ZnPd2MnO6 in Cmmm, at 300 K by ML-r²SCAN => median heat-carrier speed 3.4 km s⁻¹
tetragonal Zr3SiIr2 in P4/mmm, #123 by ML-r²SCAN => max. atomic-sphere spin moment ms 0.3 μ_B